| Compound | Functional | Remark | Result |
|---|---|---|---|
| LaAl0.75Sc0.25O3/SrTi0.25Ge0.75O3 heterojunction, pseudomorphic on AgTaO3(001) | an ML model of a dielectric-dependent hybrid+SOC | this method failed a lab check | conduction band offset of SrTi0.25Ge0.75O3 with respect to LaAl0.75Sc0.25O3 -1.72 eV |
| Ba0.5Sr0.5TiO3/LaAl0.5Y0.5O3 on LaYO3(001) | an ML model of a dielectric-dependent hybrid+SOC | this method failed a lab check | conduction band offset of LaAl0.5Y0.5O3 with respect to Ba0.5Sr0.5TiO3 3.04 eV |
| β-Al0.5In0.5GaO3/β-Al0.25Ga1.75O3 on β-In0.5Ga1.5O3(010) | an ML model of a dielectric-dependent hybrid+SOC | this method failed a lab check | conduction band offset of β-Al0.25Ga1.75O3 with respect to β-Al0.5In0.5GaO3 0.16 eV |
| β-In0.25Ga1.75O3/β-AlGaO3 on β-In0.5Ga1.5O3(001) | an ML model of a dielectric-dependent hybrid+SOC | this method failed a lab check | conduction band offset of β-AlGaO3 with respect to β-In0.25Ga1.75O3 0.89 eV |
| K0.5Ag0.5TaO3/Ca0.5Pb0.5SnO3 on PbHf0.5Ge0.5O3(001) | an ML model of a dielectric-dependent hybrid+SOC | this method failed a lab check | conduction band offset of Ca0.5Pb0.5SnO3 with respect to K0.5Ag0.5TaO3 0.28 eV |
| LaGa0.75Sc0.25O3/KTaO3 heterojunction, pseudomorphic on PbHf0.5Ge0.5O3(001) | an ML model of a dielectric-dependent hybrid+SOC | this method failed a lab check | conduction band offset of KTaO3 with respect to LaGa0.75Sc0.25O3 -2.66 eV |
| β-AlIn0.25Ga0.75O3/β-Al1.5In0.25Ga0.25O3 heterojunction, pseudomorphic on β-Ga2O3(010) | an ML model of a dielectric-dependent hybrid+SOC | this method failed a lab check | conduction band offset of β-Al1.5In0.25Ga0.25O3 with respect to β-AlIn0.25Ga0.75O3 0.35 eV |
| PbZrO3/Sr0.5Pb0.5TiO3 heterojunction, pseudomorphic on SrZr0.5Hf0.5O3(001) | an ML model of a dielectric-dependent hybrid+SOC | this method failed a lab check | conduction band offset of Sr0.5Pb0.5TiO3 with respect to PbZrO3 -0.81 eV |
| β-AlGaO3/β-Ga2O3 heterojunction, pseudomorphic on β-Al1.25Ga0.75O3(010) | an ML model of a dielectric-dependent hybrid+SOC | this method failed a lab check | conduction band offset of β-Ga2O3 with respect to β-AlGaO3 -1.18 eV |
| β-Al0.5Ga1.5O3/β-Al0.5In0.5GaO3 heterojunction, pseudomorphic on β-Al1.5In0.25Ga0.25O3(−201) | an ML model of a dielectric-dependent hybrid+SOC | this method failed a lab check | conduction band offset of β-Al0.5In0.5GaO3 with respect to β-Al0.5Ga1.5O3 -0.31 eV |
| β-Al0.75Ga1.25O3/β-In0.25Ga1.75O3 heterojunction, pseudomorphic on β-Al0.75Ga1.25O3(−201) | an ML model of a dielectric-dependent hybrid+SOC | this method failed a lab check | conduction band offset of β-In0.25Ga1.75O3 with respect to β-Al0.75Ga1.25O3 -0.70 eV |
| PbSnO3/YScO3 heterojunction, pseudomorphic on KTaO3(001) | an ML model of a dielectric-dependent hybrid+SOC | this method failed a lab check | conduction band offset of YScO3 with respect to PbSnO3 3.01 eV |